* Be2SiO4 (space group P21/m), Si vacancy: ML-DD-RSH-CAM (remark: further charges may be stable) transition level above valence band (+1/0) 3.49 eV